Output of a DFT surrogate for possibly hypothetical materials:

Q: What does ML-DFT (r2SCAN) give for Ti4Al2CAs in R3m?
A: The Im(ε) at 633 nm is 18.

Task: estimate the ML-DFT (r2SCAN) result for In4LiN3 in R-3m.
Answer: Im(ε) at 633 nm 5

Task: estimate the ML-DFT (r2SCAN) result for Mg2PdZn2 in I41/amd.
Answer: Im(ε) at 633 nm 16

Task: estimate the ML-DFT (r2SCAN) result for Ni2Sc5 in C2/c.
Answer: Im(ε) at 633 nm 18

Task: estimate the ML-DFT (r2SCAN) result for Cu3S2Te in C2/m.
Answer: Im(ε) at 633 nm 6

Q: What does ML-DFT (r2SCAN) give for CaCu5AgP2 in P4/mmm?
A: The Im(ε) at 633 nm is 14.

Q: What does ML-DFT (r2SCAN) give for B2Cu11Ge3Hf2Y6 in P2/m?
A: The Im(ε) at 633 nm is 16.

Task: estimate the ML-DFT (r2SCAN) result for NaPd2Te3 in R-3m.
Answer: Im(ε) at 633 nm 18